Sc<sub>2</sub>Al<sub>3</sub>ZnPd<sub>5</sub>Rh (P4mm, no. 99), scandium–zinc anti-site defect pair, charge: 0 by ML-r²SCAN → energy cost of swapping two nearby atoms 0.28 eV
SrMgGe<sub>3</sub> (I4mm, no. 107), germanium–magnesium anti-site defect pair, charge: 0 by ML-r²SCAN → energy cost of swapping two nearby atoms 0.61 eV